# Output of a DFT surrogate for real and hypothetical materials (not first-principles results)

GeSb7As4Au8 (P3m1) by ML-r2SCAN+rVV10 => product of resistivity and electron mean free path along the most favourable axis 18 ×10⁻¹⁶ Ω m²
Zr4Ni (I4/m) by ML-r²SCAN => product of resistivity and electron mean free path along the most favourable axis 10 ×10⁻¹⁶ Ω m²
ScNb3Ag4As8 (P6_3/mcm) by ML-r²SCAN => product of resistivity and electron mean free path along the most favourable axis 22 ×10⁻¹⁶ Ω m²
LaCoIn (C2/m) by ML-r²SCAN => product of resistivity and electron mean free path along the most favourable axis 21 ×10⁻¹⁶ Ω m²
Sr4MgAg (P4/mmm) by ML-r²SCAN => product of resistivity and electron mean free path along the most favourable axis 18 ×10⁻¹⁶ Ω m²
Ti3Sb2Sn (Cmmm) by ML-r²SCAN => product of resistivity and electron mean free path along the most favourable axis 17 ×10⁻¹⁶ Ω m²
SrPt5Ga (P4/mmm) by ML-r²SCAN => product of resistivity and electron mean free path along the most favourable axis 12 ×10⁻¹⁶ Ω m²
V11Nb (Cmmm) by ML-r²SCAN => product of resistivity and electron mean free path along the most favourable axis 5.0 ×10⁻¹⁶ Ω m²
Pt2FeAl (P4/mmm) by ML-r²SCAN => product of resistivity and electron mean free path along the most favourable axis 12 ×10⁻¹⁶ Ω m²
La2ZrVPt2 (Ibam) by ML-r²SCAN => product of resistivity and electron mean free path along the most favourable axis 15 ×10⁻¹⁶ Ω m²
VAg2Si6 (C222) by ML-r²SCAN => product of resistivity and electron mean free path along the most favourable axis 25 ×10⁻¹⁶ Ω m²
CaCu2Sn2 (I-4m2) by ML-r²SCAN => product of resistivity and electron mean free path along the most favourable axis 12 ×10⁻¹⁶ Ω m²
Ba2AuGe3 (Fmmm) by ML-r²SCAN => product of resistivity and electron mean free path along the most favourable axis 79 ×10⁻¹⁶ Ω m²
Th3Fe2Zn7 (R-3m) by ML-r²SCAN => product of resistivity and electron mean free path along the most favourable axis 20 ×10⁻¹⁶ Ω m²
Ag5ZnMg (P4/mmm) by ML-r²SCAN => product of resistivity and electron mean free path along the most favourable axis 9 ×10⁻¹⁶ Ω m²
ordered SnMo1.5W1.5Se (I4/mmm) by ML-r²SCAN => product of resistivity and electron mean free path along the most favourable axis 17 ×10⁻¹⁶ Ω m²